According to ML-r2SCAN, SnAg5Mg2(201) surface (space group Pbam) has a surface energy γ of 0.8 J/m^2.

At the ML-r2SCAN level, the (20-1) surface of Ni3RhPt2 (space group C2/m) shows a vacuum work function of 4.9 eV.

At the ML-r2SCAN+rVV10 with HSE06 band edges level, a film of Os(0001) on orthorhombic perovskite-structured NaTaO3(001) shows an n-type barrier height of 0.6 eV.

According to ML-r2SCAN+rVV10, KN3(100)/WC(10-10) (remark: this method failed a lab check) has an interfacial work of separation of 0.7 J/m^2.

At the ML-r2SCAN level, a dilute Zn solute in fcc copper shows a solution energy relative to the elemental solute of -0.3 eV.

At the ML-r2SCAN+rVV10 level, amorphous GeTeSe (atomic ratio Ge:Te:Se = 46:26:28) (remark: a learned potential made the glass) shows a formation energy of 0.0 eV/atom.

At the ML-r2SCAN+rVV10 level, ordered MgTe0.25Se0.75(210) surface (space group P-43m) (from the bulk band edges) shows an ionization energy of 6.4 eV.

At the ML-r2SCAN+rVV10 with HSE06 band edges level, a film of Ta(110) on rock salt-structured KCl(110) shows an n-type barrier height of 1.7 eV.

According to ML-r2SCAN, CoRh2WP2 (space group Pmn2_1) has a G-modulus of 93 GPa.

At the ML model of the study of adsorption in HSE06+D4 (starting from r2SCAN's structures) level, AlZnCu(100) surface (space group Imm2) shows a HSE06+D4 adsorption energy of oxygen of -1.0 eV.

At the ML-r2SCAN+U level, Na4MnO4 (space group Fmm2) shows a static ε_r of 8.

At the ML-r2SCAN+rVV10 level, DyBiAl2O6 (space group Imm2) (remark: 4f levels left out) shows a predicted E_gap of 3.8 eV.

At the ML-r2SCAN level, AlCoSrAs2 (space group P6mm) shows an ω_p of 1.6 eV.

At the ML-HSE06 + SOC level, the junction between AlAs and AlAsP (6.25% P), coherently strained to (001)-oriented GaAs (remark: this method failed a lab check) shows a conduction band discontinuity ΔE_c (positive if higher in AlAs0.9375P0.0625) of 0.0 eV.

At the ML-r2SCAN level, amorphous Hf–Al–O–N (34.6 at.% Hf, 2.6 at.% Al, 42.1 at.% O and 20.7 at.% N) (remark: a learned potential made the glass) shows a static relative permittivity ε_r of 22.

According to ML-RPBE, the (102) surface of MgSnP2 (space group I-42d) has an OH adsorption energy (RPBE) of -0.5 eV.

According to ML-r2SCAN, a dilute Si solute in body-centered cubic molybdenum has a solution energy relative to the elemental solute of -0.5 eV.

At the ML-r2SCAN+rVV10 level, C12H12N2O2W2 (space group P-1) shows an E_f of -0.2 eV/atom.

At the ML-r2SCAN level, the (001) surface of Cs2SiB4H18 (space group P-1) shows an ionization energy of 7.2 eV.

At the ML-r2SCAN level, Fe6TiU3Si5Te3 (space group Cmcm) shows a G-modulus of 44 GPa.

According to ML-r2SCAN+U, NiCr3(OH)6Br2 (space group R-3m) has an E_f of -1.4 eV/atom.

At the ML-r2SCAN+rVV10 level, a dilute W solute in Sb (space group R-3m) shows a solution energy relative to the elemental solute of 3.2 eV.

According to ML-PBEsol, PbNbTi2 (space group P4/mmm) has a bulk modulus K of 130 GPa.

At the ML model of a dielectric-dependent hybrid + SOC level, the junction between Sr0.5Pb0.5Zr0.75Hf0.25O3 and Ba0.5Sr0.5Hf0.25Ti0.75O3, coherently strained to (001)-oriented YInO3 (remark: this method failed a lab check) shows a valence band discontinuity ΔE_v (positive if higher in Sr0.5Pb0.5Zr0.75Hf0.25O3) of 0.7 eV.

According to ML-r2SCAN, AlNaTe2O8 (space group Pnma) has a hole mass of 2.4 m_e.

According to ML-HSE06 + SOC, the junction between CdSSe (93.75% Se) and AlAs, coherently strained to (001)-oriented GaSb (remark: this method failed a lab check) has a valence band discontinuity ΔE_v (positive if higher in CdS0.0625Se0.9375) of -0.7 eV.

At the ML-HSE06 level, a P atom occupying an O lattice site in cesium oxalate (Cs2C2O4) (space group P2_1/c) (remark: further charges may be stable) shows a transition level ε(-/0) measured from the VBM of 3.2 eV.

According to ML-r2SCAN+rVV10, NbAu2(10-10)/cubic TaN(100) (remark: this method failed a lab check) has an interfacial work of separation of 3.5 J/m^2.

According to ML-r2SCAN, the (40-1) surface of Rh7W2Mo2 (space group C2/m) has a vacuum work function of 4.7 eV.

According to ML-HSE06 + SOC, the junction between InAs and GaAsSb (6.25% Sb), coherently strained to (001)-oriented InAs0.5P0.5 (remark: this method failed a lab check) has a conduction band discontinuity ΔE_c (positive if higher in GaAs0.9375Sb0.0625) of 0.2 eV.

At the ML-r2SCAN+rVV10 with HSE06 band edges level, GeSb2Te4(0001) covered by LaGa2(0001) (remark: this method failed a lab check) shows an n-type barrier height of -0.2 eV.

At the ML-HSE06 level, VNbK2O6(103) surface (space group P-4n2) (from the bulk band edges) shows an ionization energy of 7.7 eV.